Predictions of a model fitted to DFT (not calculations).

compound	space group	functional	remark	result
Sc2HfHgS6	R3	ML-r2SCAN+rVV10	-	estimated E_gap 1.51 eV
interface of Hg0.3125Zn0.6875S0.3125Se0.6875 with Ge on a (110) GaAs substrate	-	ML-HSE06 with spin–orbit coupling	this method failed a lab check	valence band offset Ev(Hg0.3125Zn0.6875S0.3125Se0.6875) − Ev(Ge) -1.18 eV
Ca9Si4Sn3Br4O16F4	P1	ML-HSE06 hybrid DFT	-	estimated E_gap 4.27 eV
TiSi(210) covered by Cu(111)	-	ML-r2SCAN+rVV10	this method failed a lab check	ideal work of separation (W_sep) 3.00 J m⁻²